Surrogate-model predictions

Crystal, Functional, Remark, Work of separation [J m⁻²]
I4/mcm CoSn2(101) on P4/mmm CoPt(100), surrogate r2SCAN+rVV10, -, 3.02
Cu(001) on a MoSi2(101) substrate, surrogate r2SCAN+rVV10, "this method has passed no lab check, and failed one on pairs that react", 3.31
P63/mmc NiAs(10-11) on P-62m TaN(11-20), surrogate r2SCAN+rVV10, -, 1.68
P-3m1 Co2AlSi2(11-20) on Fm-3m LaSb(100), surrogate r2SCAN+rVV10, -, 1.86
Fm-3m BaTe(100) with a Fm-3m TaC(100) overlayer, surrogate r2SCAN+rVV10, this method failed a lab check: work of separation, 0.71
Immm Sr2PdO3(001) with a P6_3mc CdS(10-10) overlayer, surrogate r2SCAN+rVV10, -, 0.73
Cmcm NiB(010) with a Cmcm CaTi2O4(001) overlayer, surrogate r2SCAN+rVV10, -, 1.89
Pm-3m ScPt3(110) on Cmcm ScGe2(021), surrogate r2SCAN+rVV10, -, 3.75
P6_3/mmc MoTe2(0001) with a Pnma PdSi(111) overlayer, surrogate r2SCAN+rVV10, this method failed a lab check: work of separation, 0.86
I4/mmm Tb2O2Te(101) with a R-3m As(0001) overlayer, surrogate r2SCAN+rVV10, this method failed a lab check: work of separation, 0.45
P4_2/m PdS(100) with an I-42d AgGaTe2(101) overlayer, surrogate r2SCAN+rVV10, -, 0.71
Fm-3m NbN(100) with a P6_3/mmc Ta2GaC(0001) overlayer, surrogate r2SCAN+rVV10, -, 3.29